Estimated by a model fitted to DFT

Formula	Method	Remark	Work of separation [J/m^2]
Au(111) on a HfO2(001) (tetragonal zirconia structure) substrate	estimated r²SCAN+rVV10	this method failed a lab check: a work of adhesion's change between two substrates	0.61